crystal & method & remark & Young's modulus [GPa] \\
\hline
a-B25Te13Se14S48 (at.%) & ML-r2SCAN+rVV10 & a learned potential made the glass & 17.1 \\